Estimates for ideal, clean interfaces

Calculations on Pm-3m PdCu3(100) on Fm-3m LaMg3(100) with estimated r2SCAN+rVV10 yield a work of separation of 2.87 J/m².

Calculations on a cubic HoTl(100)/cubic InAs(110) junction with estimated r2SCAN+rVV10 (remark: this method failed a lab check: work of separation) yield a work of separation of 1.99 J/m².

With estimated r2SCAN+rVV10, we obtain for a hexagonal CuAlO2(10-10)/orthorhombic BaMgF4(010) junction a work of separation of 0.41 J/m².

With estimated r2SCAN+rVV10, we obtain for R-3m HgIn(10-14) on P4/mbm V3B2(100) a work of separation of 2.67 J/m².

With estimated r2SCAN+rVV10, we obtain for a rhombohedral Bi(0001)/cubic Si(100) junction (remark: this method failed a lab check: work of separation) a work of separation of 0.9 J/m².

Calculations on a marcasite-type CuSe2(010)/hexagonal CuS(0001) junction with estimated r2SCAN+rVV10 yield a work of separation of 0.85 J/m².

With estimated r2SCAN+rVV10, we obtain for P4/mcc NbTe4(111) on Fm-3m ZrN(100) a work of separation of 1.25 J/m².

Calculations on a tetragonal TaAs(101)/rhombohedral CuInO2(01-12) junction with estimated r2SCAN+rVV10 (remark: this method failed a lab check: work of separation) yield a work of separation of 2.26 J/m².

With estimated r2SCAN+rVV10, we obtain for a hexagonal CdS(0001)A/hexagonal BN(0001) junction a work of separation of 0.29 J/m².

With estimated r2SCAN+rVV10, we obtain for Pca21 ZrO2(110) on R-3m B(11-20) a work of separation of 3.11 J/m².

With estimated r2SCAN+rVV10, we obtain for a hexagonal NiAs(10-10)/cubic Rb2PtCl6(110) junction (remark: this method failed a lab check: work of separation) a work of separation of 0.3 J/m².

With estimated r2SCAN+rVV10, we obtain for a C15 HfMo2(111)/tetragonal CdAs2(100) junction (remark: this method failed a lab check: work of separation) a work of separation of 3.34 J/m².